formula  space group  functional  static dielectric constant
SiSeO  C2/m  ML-r2SCAN and r2SCAN+rVV10  4.9
calcium manganese oxide (CaMn$_4$O$_6$)  P2$_1$  ML-r2SCAN+U, with PBEsol+U's ε∞  20
zinc yttrium palladium oxide (ZnY$_2$PdO$_6$)  R3  ML-r2SCAN+U and HSE06  17
strontium scandium oxide (Sr$_3$Sc$_2$O$_6$)  R$\bar{3}$c  ML-r²SCAN  19
Cr$_4$Fe$_5$Ge$_6$O$_{21}$  P$\bar{3}$c1  ML-r2SCAN+U and HSE06  10
barium titanium sulfide (BaTiS$_3$)  Cmc2$_1$  ML-r2SCAN and PBEsol+U  70
Ru$_3$(PO$_4$)$_2$(OH)$_2$  P2$_1$/c  ML-r2SCAN+U and HSE06  8
Mn(OH)$_2$  P$\bar{3}$m1  ML-r2SCAN+U and HSE06  9